Estimates from a network trained on simulations for materials that may not exist:

monoclinic Ba12Na3Si4Ge2N15O3 [P2_1/c] / ML-r2SCAN + spin-orbit coupling / conduction-band spin splitting Δc 0.0 meV
KBiMo2O8 [P21/c] / ML-r2SCAN + spin-orbit coupling / conduction-band spin splitting Δc 0.0 meV